Surrogate-model predictions

Crystal & Symmetry & System & Method & Remark & Result \\
\hline
MgO & Fm-3m & complex of a Be_Mg substitution and a missing oxygen atom & ML-estimated HSE06 & shallow levels aren't counted & ε(0/-1) measured down from the conduction band edge 0.37 eV \\
monoclinic HfO2 & - & F_O-Na_i complex & ML-estimated HSE06 & - & binding energy (positive if they attract) (F_O(0) + Na_i(-1) → F_O–Na_i(-1)) 0.62 eV \\
zinc-blende CdTe & - & Ta in interstitial configuration, q = +1 & surrogate r2SCAN & - & migration barrier 0.99 eV \\
YF3 & - & mobile interstitial Pt in the 0 charge state, orthorhombic & ML-HSE06 & - & rate-limiting migration barrier 1.17 eV \\
Ge & Fd-3m & mobile interstitial Sb with charge +2, diamond-cubic & ML-predicted r2SCAN & - & migration enthalpy 1.14 eV \\
crystalline InGaZnO4, with Ga and Zn ordered in rows & - & Ar interstitial, q = 0 & ML-estimated r2SCAN & - & diffusion barrier 1.03 eV \\
2H-MoS2 & P63/mmc & Al occupying one Mo site paired with C at a site normally held by S at nearest-neighbour distance & ML-predicted HSE06 & - & Fermi-level-dependent binding energy at mid-gap 0.37 eV \\
wurtzite ZnO & P63mc & single Zn vacancy and a single Ag atom replacing Zn on neighbouring sites & estimated HSE06 & shallow levels aren't counted & transition level above valence band (+1/0) 0.39 eV \\
zinc-blende SiGe & F-43m & complex of Ag in place of one Ge atom and interstitial Mn, an ordered alloy & estimated HSE06 & shallow levels aren't counted & transition level for 0/-1 relative to the VBM 0.87 eV \\
CaF2 & - & interstitially diffusing Sb in charge state +5, fluorite-type & ML-predicted r2SCAN & - & migration barrier 3.01 eV \\
HfZrO4 & Pc & nearest-neighbour configuration of substitutional Sc on the Hf site and Ca at a site normally held by Hf, an ordered alloy & estimated HSE06 & - & binding energy of the complex formed via Ca_Hf(0) + Sc_Hf(0) → Ca_Hf–Sc_Hf(0) 0.77 eV \\
cubic BN & - & Ca-on-B substitution adjacent to S on the N sublattice & ML-estimated HSE06 & - & binding energy associated with Ca_B(-1) + S_N(+1) → Ca_B–S_N(0) 0.66 eV \\